| crystal | method | remark | material density [g/cc] |
|---|---|---|---|
| amorphous Ga17S46Sb6Se31 | ML-r2SCAN+rVV10 | a learned potential made the glass | 3.63 |
| amorphous Ge0.56Y0.44O1.78 | ML-r2SCAN+rVV10 | a learned potential made the glass | 4.84 |
| Fe66Nb7Si13Zn14 glass | ML-r²SCAN | a learned potential made the glass | 7.36 |
| amorphous Ca0.5Si0.3Al0.2O1.4 | ML-r2SCAN+rVV10 | a learned potential made the glass | 2.87 |
| amorphous B0.89Te0.11O1.555 | ML-r2SCAN+rVV10 | a learned potential made the glass | 2.48 |
| amorphous Ta0.75La0.16Ge0.09O2.295 | ML-r2SCAN+rVV10 | a learned potential made the glass | 7.17 |
| amorphous Hf63Sc24La13 oxide | ML-r2SCAN+rVV10 | a learned potential made the glass | 7.84 |
| amorphous Ti0.59Si0.23Al0.18O1.91 | ML-r2SCAN+rVV10 | a learned potential made the glass | 3.32 |